# Output of a DFT surrogate (not first-principles results)

Calculations on a dilute Sr solute in Mn in Im-3m with ML-r²SCAN yield a heat of solution from its element of 3.47 eV. With ML-r²SCAN+rVV10, we obtain for Bi(0001)/MoB2(10−14) (remark: this method failed a lab check) a work of separation of 1.16 J/m². Calculations on Pm-3m NdHg(110) on Pnma Ru2Si(010) with ML-r²SCAN+rVV10 (remark: this method failed a lab check) yield a work of separation of 3.10 J/m². Calculations on ZnS/Sn0.0625Ge0.9375, strained to Ge (001) with ML-HSE06 with spin–orbit coupling (remark: this method failed a lab check) yield a hole barrier from the first layer into the second of -1.91 eV. With ML-r²SCAN, we obtain for Rb5Hg19 in I4/m a resistivity at 300 K of 109 μΩ cm. Calculations on GaAs/Ga0.9375Al0.0625As, strained to AlAs (110) with ML-HSE06 with spin–orbit coupling (remark: this method failed a lab check) yield an electron barrier from the first layer into the second of 0.03 eV. With ML-r²SCAN+rVV10, we obtain for In(101)/YAlO3(010) (remark: this method failed a lab check) a work of separation of 1.44 J/m². Calculations on W5AuBi in I4/mmm with ML-r²SCAN yield a shear modulus of 50 GPa.